Q: What does ML-r²SCAN+rVV10 give for NbSbF$_{10}$ (P$\bar{1}$)?
A: The maximum phonon gap width Δω$_{max}$ is 125 cm⁻¹.

Q: What does ML-r²SCAN+U give for Sc2CoVO6 (C2/m)?
A: The maximum phonon gap width Δω$_{max}$ is 0 cm⁻¹.

Task: estimate the ML-r2SCAN meta-GGA result for Ca2Sc3S6 (C2/m).
Answer: maximum phonon gap width Δω$_{max}$ 0 cm⁻¹

Q: What does ML-r2SCAN meta-GGA give for CaBiCuOTe2 (P21/m)?
A: The maximum phonon gap width Δω$_{max}$ is 107 cm⁻¹.

Q: What does ML-r2SCAN meta-GGA give for K$_2$Na(NH$_2$)$_3$ (P4$_2$/m)?
A: The maximum phonon gap width Δω$_{max}$ is 1877 cm⁻¹.

Q: What does ML-r2SCAN meta-GGA give for LaGd$_6$Th$_3$Bi$_3$O$_{21}$ (P$\bar{1}$)?
A: The maximum phonon gap width Δω$_{max}$ is 7 cm⁻¹.

Task: estimate the ML-r2SCAN meta-GGA result for Ba$_2$ZrSiO$_6$ (Fm$\bar{3}$m).
Answer: maximum phonon gap width Δω$_{max}$ 73 cm⁻¹

Task: estimate the ML-r²SCAN+rVV10 result for Zr$_5$H$_9$Br$_2$NaO$_6$ (P$\bar{1}$).
Answer: maximum phonon gap width Δω$_{max}$ 1048 cm⁻¹

Task: estimate the ML-r²SCAN+rVV10 result for Rb2WS4 (Pnma).
Answer: maximum phonon gap width Δω$_{max}$ 284 cm⁻¹

Task: estimate the ML-r²SCAN+rVV10 result for La$_5$Sc$_4$Ag$_4$Te$_6$ (R$\bar{3}$m).
Answer: maximum phonon gap width Δω$_{max}$ 9 cm⁻¹

Q: What does ML-r2SCAN meta-GGA give for Li4Y3BiS8 (R-3m)?
A: The maximum phonon gap width Δω$_{max}$ is 0 cm⁻¹.

Q: What does ML-r2SCAN meta-GGA give for K2CN2 (C2/m)?
A: The maximum phonon gap width Δω$_{max}$ is 724 cm⁻¹.

Q: What does ML-r2SCAN meta-GGA give for Cd$_4$Be$_3$Si$_3$O$_{12}$S (P$\bar{4}$3n)?
A: The maximum phonon gap width Δω$_{max}$ is 102 cm⁻¹.

Q: What does ML-r²SCAN+rVV10 give for Sr$_3$Te$_4$ (Fdd2)?
A: The maximum phonon gap width Δω$_{max}$ is 5 cm⁻¹.

Task: estimate the ML-r2SCAN meta-GGA result for LaHf$_3$N$_4$ (P6$_3$/mmc).
Answer: maximum phonon gap width Δω$_{max}$ 173 cm⁻¹

Q: What does ML-r2SCAN meta-GGA give for Sc$_3$AgGa$_2$ (P4/mmm)?
A: The maximum phonon gap width Δω$_{max}$ is 6 cm⁻¹.